Estimates for ideal, clean interfaces

formula & functional & remark & W_sep [J/m2] \\
\hline
Sn₂S₃(001) [Pnma]/Si₂CN₄(100) [Aea2] & estimated r2SCAN+rVV10 & - & 0.64 \\
NiB(010) [Cmcm]/ScPt₃(100) [Pm-3m] & estimated r2SCAN+rVV10 & - & 3.41 \\
BaAg₂(112) [Imma]/ZrS₂(0001) [P-3m1] & estimated r2SCAN+rVV10 & this method failed a lab check: work of separation & 1.2 \\
Nb(111) [Im-3m]/BaMoO₃(100) [Pm-3m] & estimated r2SCAN+rVV10 & - & 3.48 \\
P-3m1 SiTe2(0001) on P-3m1 Ta2C(0001) & estimated r2SCAN+rVV10 & - & 2.95 \\
TaP(103) [I4₁md]/Zr(10-10) [P6₃/mmc] & estimated r2SCAN+rVV10 & - & 4.29 \\
ScGe(111) [Cmcm]/CaMoO₄(001) [I4₁/a] & estimated r2SCAN+rVV10 & this method failed a lab check: work of separation & 1.12 \\
Sb(0001)–Si-terminated RuSi(111) (caesium chloride structure) interface & estimated r2SCAN+rVV10 & this method has passed no lab check, and failed one on pairs that react & 0.83 \\
BaNb₄O₆(001) [P4/mmm]/LaRh(010) [Cmcm] & estimated r2SCAN+rVV10 & - & 1.51 \\
Re(10-10) [P6₃/mmc]/NbRu(110) [P4/mmm] & estimated r2SCAN+rVV10 & - & 5.37 \\
Fm-3m TiN(100) on P-31m CdAs2O6(10-10) & estimated r2SCAN+rVV10 & this method failed a lab check: work of separation & 2.6 \\
P63/mmc Tm(0001) on Pnma SrGd2O4(100) & estimated r2SCAN+rVV10 & this method failed a lab check: work of separation & 1.81 \\
Fd-3m PrPt2(110) on P42/mnm RuO2(100) & estimated r2SCAN+rVV10 & - & 3.61 \\
P63/mmc Cd(0001) on R-3m KDyS2(10-14) & estimated r2SCAN+rVV10 & this method failed a lab check: work of separation & 0.56 \\
ZrGe(001) [Pnma]/MoTe₂(0001) [P6₃/mmc] & estimated r2SCAN+rVV10 & this method failed a lab check: work of separation & 0.65 \\
Ru₇B₃(0001) [P6₃mc]/Ti₂O(0001) [P-3m1] & estimated r2SCAN+rVV10 & - & 6.34 \\
Mg(10-10) [P6₃/mmc]/TaC(100) [Fm-3m] & estimated r2SCAN+rVV10 & - & 1.56 \\
P63/mmc Cd(0001) on R-3m B6O(0001) & estimated r2SCAN+rVV10 & this method failed a lab check: work of separation & 1.77 \\
PdCoO₂(01-15) [R-3m]/Co(0001) [P6₃/mmc] & estimated r2SCAN+rVV10 & - & 2.37 \\
Ca(001)–C(001) (diamond structure) interface & estimated r2SCAN+rVV10 & this method failed its lab check & 2.49 \\
Mo₂GaC(0001) [P6₃/mmc]/Cr₃Si(111) [Pm-3n] & estimated r2SCAN+rVV10 & - & 5.66 \\
P6222 NbGe2(0001) on Fm-3m CaF2(111) & estimated r2SCAN+rVV10 & this method failed a lab check: work of separation & 0.65 \\
Ba₂PbO₄(110) [I4/mmm]/NaRhO₂(0001) [R-3m] & estimated r2SCAN+rVV10 & - & 1.06 \\
DyH₂(110) [Fm-3m]/VN(100) [Fm-3m] & estimated r2SCAN+rVV10 & - & 1.76 \\